Estimates, from a fitted model

ML-estimated lattice parameter a [angstroms]
Fm-3m TmNaCs<sub>2</sub>Br<sub>6</sub>: 11.26
Fd-3m Bi2Pb2O7: 11.53
P6<sub>3</sub>mc GaRb<sub>3</sub>Ca<sub>3</sub>P<sub>4</sub>: 9.47
P-3m1 SrAgSmAs<sub>2</sub>: 4.510
I4<sub>1</sub>md Sb<sub>2</sub>TeSe<sub>8</sub>: 6.72
I4/mcm Ti5Sn2Br: 8.98
CeCu₂Si₀.₇₈Ge₁.₂₂ (I4/mmm, tetragonal): 4.141
P-62m VMnSi: 6.60